Properties predicted by machine learning for materials that may not exist.

1. NpHCl2 (space group P63/mmc): ML-DFT-HSE06 predicted band gap 3.52 eV
2. Hf4Si3Ga (space group Pmmm): ML-DFT-r2SCAN plasma frequency 4.35 eV
3. (Ta2O5)0.323(Ga2O3)0.194(MgO)0.387(In2O3)0.097 glass: ML-r2SCAN+rVV10 (remark: a learned potential made the glass) formation energy -2.69 eV/atom
4. GeSb2Te4(0001) [R-3m] on a La2O3(0001) [P-3m1] substrate: ML-r2SCAN+rVV10 (remark: this method failed a lab check) work of separation 0.34 J/m²
5. ScSb(100) [Fm-3m] on an InP(111)B [F-43m] substrate: ML-r2SCAN+rVV10 (remark: this method failed a lab check) work of separation 1.10 J/m²
6. RbNaAl2Si2 (space group P4mm): ML-DFT-r2SCAN resistivity at 300 K 80 μΩ cm
7. P4/mmm NbIr(110) on Pnma BaH2(100): ML-r2SCAN+rVV10 (remark: this method failed a lab check) work of separation 2.18 J/m²
8. orthorhombic AgAlO2, Li_{i}: ML-DD-RSH-CAM (remark: further charges may be stable) transition level above valence band (+1/0) 3.63 eV
9. β-AlGaO3/β-Al0.5In0.25Ga1.25O3 on a (010) β-Al1.25Ga0.75O3 substrate: an ML model of a dielectric-dependent hybrid+SOC (remark: this method failed a lab check) hole barrier from the first layer into the second -0.16 eV
10. Ca2MgHgAs2I2 (space group P3m1): ML-DFT-HSE06 energy of formation -1.15 eV per atom
11. NaI(100) [Fm-3m]/Sr3P4(100) [Fdd2]: ML-r2SCAN+rVV10 with HSE06 band edges valence offset (film less substrate) -1.96 eV
12. interface between MnNb and a-HfSiO4: ML-DFT-r2SCAN (remark: a learned potential made the glass; this method failed a lab check) effective work function 4.09 eV
13. Y2IrAl8 (space group P4/mmm): ML-DFT-r2SCAN plasma frequency 4.70 eV
14. HgC2 (space group Pna21), B_{C}, under the most favorable growth conditions for the defect: ML-r2SCAN with HSE06 band edges (remark: further charges may be stable) formation energy with Fermi level in mid gap 1.11 eV
15. La8Ni2Ru (space group C2/m): ML-DFT-r2SCAN resistivity at 300 K 171 μΩ cm
16. Ga2SiO5 (space group Pnnm): ML-DFT-r2SCAN electronic permittivity by r2SCAN 3.00
17. Ac2Zr2O7 (space group Fd-3m), (210) surface: ML-DFT-r2SCAN adsorption energy of H by r2SCAN -0.59 eV
18. Ag3Mn3HfS8 (space group R-3m): ML-DFT-r2SCAN (remark: without LO-TO splitting) top optical phonon 308 cm⁻¹
19. Al2Zr5O13 (space group R3), absolute temperature 300 K: ML-DFT-r2SCAN isotopically pure lattice thermal conductivity 3.3 W/(m K)
20. β-Al0.75In0.5Ga0.75O3/β-Al0.25In0.25Ga1.5O3 on a (010) β-Al0.25Ga1.75O3 substrate: an ML model of a dielectric-dependent hybrid+SOC (remark: this method failed a lab check) electron barrier from the first layer into the second 0.05 eV
21. crystalline Ca3Mo on amorphous HfO2 with 4.5 O/nm² between them: ML-DFT-r2SCAN (remark: a learned potential made the glass) unrelaxed work of separation 3.14 J/m²
22. PbZr0.25Ge0.75O3/NaSbO3 on a (001) LaAlO3 substrate: an ML model of a dielectric-dependent hybrid+SOC (remark: this method failed a lab check) electron barrier from the first layer into the second -1.06 eV
23. double-layer InBr3: ML-r2SCAN+rVV10 (remark: this method failed a lab check) work of separation 0.176 J/m²
24. AlGaP (Al content 25%)/InP on a (001) In0.3125Ga0.6875As0.9375P0.0625 substrate: ML-HSE06+SOC (remark: this method failed a lab check) hole barrier from the first layer into the second 0.10 eV
25. Rb2NpTaO6 (space group Fm-3m): ML-DFT-r2SCAN mean electron mass 4.0 electron masses
26. AgGaTe2 (space group I-42d), Ag and Ga on each other's sites, charge: 0: ML-DFT-r2SCAN energy to exchange two nearby atoms 1.13 eV
27. (SiO2)0.6(ZrO2)0.347(Al2O3)0.053 glass: ML-r2SCAN+rVV10 (remark: a learned potential made the glass) Young's modulus 80 GPa
28. Ge9Sb18Te55Se18 glass: ML-r2SCAN+D3 (remark: a learned potential made the glass) predicted gap without tail states 1.03 eV
29. CsIOF4 (space group Pnma): ML-DFT-r2SCAN electronic permittivity by r2SCAN 2.25
30. amorphous Y76Si13Ta11 oxide: ML-r2SCAN+rVV10 (remark: a learned potential made the glass) formation energy -3.67 eV/atom
31. Li2GeLuMgGaN4 (space group P21/m): ML-DFT-r2SCAN predicted band gap 1.84 eV
32. Na3NbCrAg3O16 (space group F222): ML-DFT-r2SCAN bulk modulus 55 GPa